Formula; Method; Interfacial energy [J/m²]
Ti₅Ge₃/GaAs(110) stack; ML-r²SCAN; 0.56